Task: estimate the ML-DFT (r2SCAN) result for TlAuS₂ in No. 63.
Answer: r2SCAN electronic dielectric constant 9

Task: estimate the ML-r2SCAN+U and HSE06 result for LiCrGe₂O₆ in No. 14.
Answer: ε∞ 3.5

Q: What does ML-r2SCAN and HSE06 give for SrCrSeO₆ in No. 163?
A: The ε∞ is 3.8.

Task: estimate the ML-DFT (r2SCAN) result for Na4Ti3Pd3O14 in Pc.
Answer: ε∞ 6.9

Task: estimate the ML-DFT (r2SCAN) result for BaMgMnS3 in Cmcm.
Answer: r2SCAN electronic dielectric constant 5.2

Task: estimate the ML-r2SCAN and r2SCAN+rVV10 result for CsNdS₂ in No. 166.
Answer: ε∞ 4.7

Task: estimate the ML-DFT (r2SCAN) result for Sr₂In₅Ga₂As₂P₅ in No. 9.
Answer: r2SCAN electronic dielectric constant 12

Task: estimate the ML-r2SCAN+U and HSE06 result for PbAl₃(PO₄)(SO₄)(OH)₆ in No. 160.
Answer: ε∞ 2.8

Q: What does ML-r2SCAN+U and HSE06 give for Rb₂KUF₆ in No. 14?
A: The ε∞ is 2.1.

Task: estimate the ML-hybrid DFT (HSE06) result for Pu₂SnSe₂O₁₄ in No. 3.
Answer: ε∞ 3.6

Q: What does ML-r2SCAN and HSE06 give for CuHAsO₄ in No. 148?
A: The ε∞ is 2.9.

Q: What does ML-hybrid DFT (HSE06) give for Bi2PNO2F12 in P-4?
A: The ε∞ is 2.4.

Task: estimate the ML-hybrid DFT (HSE06) result for ScNbCo₂Sb₂ in No. 31.
Answer: ε∞ 17

Q: What does ML-r2SCAN and r2SCAN+rVV10 give for As₂SeS₂ in No. 14?
A: The ε∞ is 9.

Task: estimate the ML-hybrid DFT (HSE06) result for MnZnGeAsO6 in C2/c.
Answer: ε∞ 3.6

Q: What does ML-HSE06, on the structure from r2SCAN+rVV10 give for GeSeS in No. 15?
A: The optical dielectric constant ε∞ calculated with HSE06 is 5.4.